Formula  Theory  Remark  Separation work [J/m²]
hexagonal YSi2 (10-11)/Ta3N5 (001) junction  ML-r2SCAN+rVV10  this method failed a lab check  1.71
IrGe (001)/Ni3B (011) junction  ML-r2SCAN+rVV10  this method failed a lab check  3.72